| compound | space group | system | functional | remark | result |
|---|---|---|---|---|---|
| sodium palladium bromide (NaPdBr5) | C2/c, monoclinic | - | ML-r2SCAN+rVV10 | - | predicted bandgap 0.3 eV |
| PdW2S4F2 | P-3m1, trigonal | (0001) facet | ML-DFT (r2SCAN) | - | valence band maximum below the vacuum level 6.3 eV |
| amorphous 47ZnO-20.1In2O3-14.1Ga2O3-18.8GeO2 (mol%) | - | - | ML-r2SCAN+rVV10 | a learned potential made the glass | density 5.8 g cm⁻³ |
| Tl2NaMnO4 | Fddd | - | ML-r2SCAN+U, with HSE06's ε∞ | - | εs 20 |